At the ML-RPBE level, a (001)-oriented tetragonal GaAuMg surface [I4mm] shows a ΔE_OOH* (RPBE) of 2.81 eV.
At the ML-r2SCAN+rVV10 level, the SiO2(001) (α-cristobalite structure)–K(110) interface (remark: this method failed a lab check) shows a separation work of 1.56 J/m².
At the ML-DFT-r2SCAN level, a-SiO2/GdO_x/a-HfO2 (10.9×10¹⁴ Gd atoms/cm² in the interlayer) (remark: a learned potential made the glass; this method failed a lab check; the HfO2 is largely crystalline) shows a ΔVt of -0.446 V.
At the ML-DFT-r2SCAN level, amorphous Bi41Ti39Cu20 oxide (remark: a learned potential made the glass) shows a static k value of 27.1.
At the ML-r2SCAN+rVV10 level, Hf3ZrTl2Ag6S12 [P21/m] shows an electron band mass of 0.97 m_0.
At the ML-r2SCAN+rVV10 level, NbSb2(10-1) [C2/m]/Ti3Al(0001) [P63/mmc] (remark: this method failed a lab check) shows an ideal work of separation (W_sep) of 2.40 J/m².
According to ML-DFT-r2SCAN, rhombohedral Au2CuPtBa6 [R3] has a shear modulus μ of 8.8 GPa.
At the ML-DFT-r2SCAN level, a (100)-oriented tetragonal Mn5Fe4 surface [I4/mmm] shows an E_vac − EF of 3.81 eV.
According to ML-DFT-r2SCAN, a (100)-oriented monoclinic ZnPbTeO6 surface [Pm] has an ionization energy of 7.68 eV.
According to ML-r2SCAN with hybrid band edges, amorphous Si0.7Nb0.3O2.15 on monolayer MoSe2 (remark: a learned potential made the glass; this method failed a lab check) has a conduction band offset (CBO, Si0.7Nb0.3O2.15 relative to MoSe2) of 0.82 eV.
At the ML-r2SCAN+rVV10 level, triclinic C20H40CuN6O6 [P-1] shows a predicted Eg of 1.75 eV.
At the ML-r2SCAN with HSE06's shift level, a-Ge40As12Te27Se21 (remark: a learned potential made the glass; this method failed a lab check) shows a predicted Tauc bandgap Eg of 0.61 eV.
According to ML-DFT-r2SCAN, triclinic BiSi2Se6 [P-1] has a shear modulus μ of 8.6 GPa.
According to ML-r2SCAN+U, a (0001)-oriented rhombohedral PtCoF6 surface [R-3] has a surface energy γ of 0.77 J/m².
According to ML-DFT-r2SCAN, tetragonal Rh3Cl2MoB4 [P4mm] has a shear modulus μ of 33.7 GPa.
At the ML-r2SCAN+rVV10 with HSE06 band edges level, the LiCl(110) (rock salt structure)–CuAu(101) interface shows a Schottky barrier to the conduction band of 4.21 eV.